formula, symmetry, system, functional, remark, result
Pu2Sc2FeSe, Pmn21, (110) surface, ML-RPBE, -, adsorption energy of N by RPBE -2.12 eV
SrCuAs, P-6m2, (0001)-oriented surface, ML-r²SCAN, -, work function 1.87 eV
V3Ga2O, R-3m, -, ML-PBEsol, -, shear modulus 96 GPa
Cd₄Se₃S, Pmn2₁, "europium-on-cadmium substitution, in the growth that favours it most", ML-r²SCAN+rVV10 with HSE06 band edges, further charges may be stable, formation energy with Fermi level in mid gap 1.11 eV
LiAl₅SnS₉, P-1, "sulfur-on-aluminum antisite defect, in the growth that favours it most", ML-r²SCAN with HSE06 band edges, further charges may be stable, formation energy with Fermi level in mid gap 2.12 eV
"melt-quenched amorphous SnO₂-GeO₂-K₂O (40.7 mol% GeO₂ and 13 mol% K₂O, balance SnO₂)", -, -, ML-r²SCAN+rVV10, a learned potential made the glass, density 4.80 g/cm³
Sn₂P₄PbO₁₃, P-1, "(001)-oriented surface, from the bulk band edges", ML-HSE06, -, ionization energy 6.73 eV
Ba₀.₅Pb₀.₅ZrO₃/barium stannate interface on a (001) SrSnO₃ substrate, -, -, an ML model of a dielectric-dependent hybrid with spin–orbit coupling, this method failed a lab check, hole barrier from the first layer into the second 1.21 eV
cubic cadmium selenide (110) on a hexagonal Ti₂GaC(0001) substrate, -, -, ML-r²SCAN+rVV10, this method failed a lab check, work of separation 2.90 J/m²
Ti2NiAl3, P63/mmc, (10-10) surface, ML-r²SCAN, -, surface energy 1.83 J/m2
AuIn2 on BP(001), -, -, ML-r²SCAN, -, interface energy 1.12 J/m²
melt-quenched amorphous Si₀.₈₈C₀.₁₂ (density 2.324 g/cm³), -, -, ML-r²SCAN+rVV10, a learned potential made the glass, formation energy 0.29 eV/atom
Cs₁₈O₅Te₃, P2₁/m, -, ML-r²SCAN, -, plasma frequency 0.61 eV
chalcopyrite AgTlS₂, -, "Ag_Tl–Tl_Ag double antisite, charge: 0", ML-r²SCAN, -, energy to exchange two nearby atoms 0.85 eV
LiKS, P4/nmm, (001)-oriented surface, ML-r²SCAN, -, ionization energy 2.94 eV
BaLa₂ZnO₅, I4/mcm, "zirconium-on-lanthanum substitution, in the growth that favours it most", ML-r²SCAN with HSE06 band edges, further charges may be stable, formation energy with Fermi level in mid gap 1.37 eV
a-Si0.7Sc0.24Ti0.06OxNy (N/(N+O) = 0.11), -, -, an ML model of a learned potential, -, density 2.65 g/cm³
RbLiMo₃O₁₀, Pnma, (101)-oriented surface, an ML model of the study of adsorption in HSE06+D4 (starting from r²SCAN's structures), -, adsorption energy of F by HSE06+D4 1.71 eV
largely disordered CdHf on amorphous HfO2, -, -, ML-r²SCAN, a learned potential made the glass, unrelaxed work of separation 2.94 J/m²
titanium on a 6H-SiC(000-1) substrate, -, -, ML-r²SCAN, -, interface energy -1.63 J/m²
AlP/GaAs0.625P0.375 on InP(001), -, -, ML-HSE06 with spin–orbit coupling, this method failed a lab check, hole barrier from the first layer into the second -0.73 eV
cubic FeCo(110) on a rhombohedral Sr₃P₂O₈(01-12) substrate, -, -, ML-r²SCAN+rVV10, this method failed a lab check, work of separation 0.84 J/m²
monolayer SnS2 on Zn(10-10), -, -, ML-r²SCAN+rVV10 with HSE06 band edges, this method failed a lab check, electron barrier 0.18 eV
Ta₂Se/1L-GaSe contact, -, -, ML-r²SCAN+rVV10 with HSE06 band edges, this method failed a lab check, electron barrier 0.50 eV